Surrogate-model predictions

Calculations on an I4/mcm CuAl₂(101)/P2₁/c HfO₂(111) junction with surrogate r2SCAN+rVV10 (remark: this method failed a lab check: work of separation) yield a work of separation of 1.35 J/m².

Calculations on the ScB₂(101̄1) (aluminium diboride structure)–CuAu(101) interface with surrogate r2SCAN+rVV10 (remark: this method has passed no lab check, and failed one on pairs that react) yield a work of separation of 2.97 J/m².